ML estimates for materials that may not exist.

Within ML-r2SCAN+rVV10 with HSE06 band edges, monolayer PtSe2 on Fe(110) (remark: this method failed a lab check) is found to have a Φ_Bn of 1.15 eV.

Within ML-r2SCAN+rVV10 with HSE06 band edges, the Ta(110)–single-layer SnSe interface (remark: this method failed a lab check) is found to have a Φ_Bn of 0.81 eV.

the CuZn(110)–single-layer ZrS₃ interface was studied in ML-r2SCAN+rVV10 with HSE06 band edges (remark: this method failed a lab check), where its Φ_Bn equals 0.09 eV.

Within ML-r2SCAN+rVV10 with HSE06 band edges, the Rh(111)–single-layer Bi₂Te₃ interface (remark: this method failed a lab check) is found to have a Φ_Bn of -0.59 eV.

Within ML-r2SCAN+rVV10 with HSE06 band edges, the ZrC(100)–single-layer Bi₂Se₃ interface (remark: this method failed a lab check) is found to have a Φ_Bn of -0.85 eV.

Within ML-r2SCAN+rVV10 with HSE06 band edges, the Cr(110)–single-layer HfS₂ interface (remark: this method failed a lab check) is found to have a Φ_Bn of 0.49 eV.

Within ML-r2SCAN+rVV10 with HSE06 band edges, the Ir(100)–single-layer phosphorene interface (remark: this method failed a lab check) is found to have a Φ_Bn of 0.28 eV.

the HfSiS–single-layer PbI₂ interface was studied in ML-r2SCAN+rVV10 with HSE06 band edges (remark: this method failed a lab check), where its Φ_Bn equals 0.48 eV.